ML-r2SCAN predicts that BaHf2Nb2Al4Pt2 (space group #148) has a resistivity times mean free path along best axis of 19.4 ×10⁻¹⁶ Ω m². ML-HSE06 with spin–orbit coupling gives a MgS1−xSex (x = 0.875)/InP heterostructure grown on GaAs(001) a predicted first layer's gap of 3.31 eV. ML-r2SCAN+rVV10 gives Nb3VCu6 (space group P6322) a states at Fermi level of 0.570 per eV per atom. ML-r2SCAN gives KV2SbO8 (space group C2/m) a predicted least direct gap with spin-orbit coupling of 3.43 eV. ML-r2SCAN gives a Fe8Si(110) slab (space group #139) a tensile surface stress averaged over directions of 2.15 N/m. ML-r2SCAN predicts that Sr7TaSi2N9 (space group #11) has a predicted least direct gap slope with log volume of -2.56 eV. ML-r2SCAN+U predicts that AgMn3(HPO4)2(PO4) (space group C2/c) has a log moment slope with log volume of 0.04. ML-r2SCAN predicts that Sc3Ni2Se (space group C2/m) has a states at Fermi level with spin-orbit coupling of 0.608 per eV per atom. ML-r2SCAN and r2SCAN+rVV10 predicts that MgAl2Te4 (space group #82) has a highest polar longitudinal frequency of 344 cm-1. ML-r2SCAN predicts that V2MoC3 (space group #194) has a reflectance (633 nm) of 54.0 %. ML-r2SCAN gives Sc15Ti5S4 (space group #107) a cohesive energy of 4.65 eV/atom. ML-r2SCAN gives Y3BiIr2Al2Tl (space group P4/mmm) a lowest plasma frequency of 2.22 eV. ML-HSE06, on the structure from r2SCAN+U, of the electrons alone, at long wavelengths gives K2CuTiO4 (space group C2/c) a refractive index of 1.78. ML-r2SCAN predicts that NpAu2 (space group #227) has an elastic constant (C11) of 141 GPa. ML-r2SCAN predicts that IrZn4C3 (space group #2) has an elastic constant (C66) of 48.0 GPa. ML-r2SCAN predicts that La2CoGa6 (space group #225) has a lowest plasmon of 13.7 eV. ML-r2SCAN+rVV10 gives AlAsTeSe3 (space group #160) a volume of 25.4 Å³ per atom. ML-r2SCAN gives Au3Cu4Si4 (space group #71) a daylight through a 10 nm film of 22.5 %. ML-r2SCAN predicts that Pd6PbZn2 (space group #69) has a density of 11.7 g/cm³. ML-r2SCAN gives Ca2Zn7 (space group #166) a highest plasma frequency of 5.00 eV. ML-r2SCAN gives amorphous Ni71P26Zr3 (remark: a learned potential made the glass) a mean coordination of 11.4. ML-r2SCAN predicts that In6Mn2Zn (space group #149) has a spin polarisation at Fermi level of -12 %. ML-r2SCAN predicts that EuYIr6B4 (space group #47) has a magnetisation of 0.435 T. ML-r2SCAN+rVV10 predicts that C16H13NO (space group #174) has a widest phonon gap of 1404 cm-1.